Estimates for ideal, clean interfaces

Calculations on P-3m1 Ba5Ta4O15(0001) on R-3m Al4C3(0001) with ML-estimated r2SCAN+rVV10 yield a work of separation per unit area of 0.7 J/m^2.

With ML-estimated r2SCAN+rVV10, we obtain for cubic YNi2 (110) deposited on tetragonal SrNb4O6 (001) a work of separation per unit area of 2.1 J/m^2.

Calculations on tetragonal FePt (100) deposited on cubic Xe (100) with ML-estimated r2SCAN+rVV10 (remark: this method failed a lab check: work of separation) yield a work of separation per unit area of 0.2 J/m^2.

With ML-estimated r2SCAN+rVV10, we obtain for Fm-3m Co2MnSi(111) on I41/amd Sn(101) a work of separation per unit area of 3.1 J/m^2.